These calculated values have been blurred a little, so none is exact.

The approximate hybrid DFT (HSE06) functional places the E(impurity in Ge) − E(impurity in Si) for interstitial H at the Ge/Si(110) interface (1.59×10¹⁴/cm²) at 0.1 eV.
Our approximate hybrid DFT (HSE06) estimate of the solute energy within Al0.25Ga0.75As referenced to that within GaAs for Cu as an interstitial at the interface of Al0.25Ga0.75As on GaAs(001) (1.56×10¹⁴ per cm²) is about -0.13 eV.
Within approximate hybrid DFT (HSE06), the partitioning energy (bulk Si0.5Ge0.5 minus bulk Si) for Ga replacing Ge or Si at the interface between Si0.5Ge0.5 and the Si(111) substrate (1.95×10¹⁴/cm²) (remark: the alloy is an ordered stand-in) comes to -0.40 eV.
The approximate hybrid DFT (HSE06) data give the partitioning energy (bulk Si0.75Ge0.25 minus bulk Si) for F_i at the Si0.75Ge0.25/Si(110) heterointerface (1.19×10¹⁴/cm²) (remark: the alloy is an ordered stand-in) as about 0.02 eV.
With the approximate hybrid DFT (HSE06) functional, the partitioning energy (bulk Si0.5Ge0.5 minus bulk Si) for Bi replacing Ge or Si at the interface between Si0.5Ge0.5 and the Si(110) substrate (1.19×10¹⁴/cm²) (remark: the alloy is an ordered stand-in) works out to about 0.11 eV.
Note that the approximate hybrid DFT (HSE06) partition energy ΔE (in Ge − in Si0.25Ge0.75) for substitutional Ga on Ge or Si sites at the Ge/Si0.25Ge0.75(001) interface (1.59×10¹⁴/cm²) (remark: the alloy is an ordered stand-in) is about -0.10 eV.
The approximate DFT (r2SCAN) number for the partitioning energy (bulk Si0.75Ge0.25 minus bulk Si) of Cu as an interstitial at the interface of Si0.75Ge0.25 on Si(110) (1.19×10¹⁴ per cm²) (remark: the alloy is an ordered stand-in) is about 0.09 eV.
The partition energy ΔE (in Si − in Si0.75Ge0.25) that approximate hybrid DFT (HSE06) assigns to In in place of Ge or Si at the interface of Si on Si0.75Ge0.25(001) (1.66×10¹⁴ per cm²) (remark: the alloy is an ordered stand-in) is 0.16 eV.
For a system consisting of Al substituting for Ga or In at the In0.25Ga0.75N/GaN(0001) interface (2.85×10¹⁴/cm²), the approximate hybrid DFT (HSE06) solute energy within In0.25Ga0.75N referenced to that within GaN is about -0.20 eV.
The solute energy within AlAs referenced to that within GaAs that approximate hybrid DFT (HSE06) assigns to F as an interstitial at the interface of AlAs on GaAs(001) (1.56×10¹⁴ per cm²) is about -0.7 eV.
Question: For Sc substituting for Al or In at the In0.5Al0.5As/InP(001) interface (1.43×10¹⁴/cm²), what is the solute energy within In0.5Al0.5As referenced to that within InP in approximate hybrid DFT (HSE06)? Answer: about 0.2 eV.
The approximate DFT (r2SCAN) prediction for the partitioning energy (bulk Si0.5Ge0.5 minus bulk Si) of Cu_i at the Si0.5Ge0.5/Si(110) heterointerface (1.19×10¹⁴/cm²) (remark: the alloy is an ordered stand-in) is about 0.20 eV.
Next is H as an interstitial at the interface of Si on Si0.75Ge0.25(001) (1.66×10¹⁴ per cm²) (remark: the alloy is an ordered stand-in), where approximate DFT (r2SCAN) puts the partition energy ΔE (in Si − in Si0.75Ge0.25) at 0.0 eV.
Evaluating the partitioning energy (bulk Si0.75Ge0.25 minus bulk Si) for Sb replacing Ge or Si at the interface between Si0.75Ge0.25 and the Si(110) substrate (1.19×10¹⁴/cm²) (remark: the alloy is an ordered stand-in) with approximate DFT (r2SCAN) gives 0.00 eV.
Here the partitioning energy (bulk Si0.75Ge0.25 minus bulk Si) for S replacing Ge or Si at the interface between Si0.75Ge0.25 and the Si(110) substrate (1.19×10¹⁴/cm²) (remark: the alloy is an ordered stand-in) is given by approximate hybrid DFT (HSE06) as about -0.2 eV.
For the Al0.25Ga0.75As/GaAs(001) heterostructure with an interfacial As atom replaced by S (1.56×10¹⁴/cm²), we find the approximate hybrid DFT (HSE06) solute energy within Al0.25Ga0.75As referenced to that within GaAs to be about 0.0 eV.
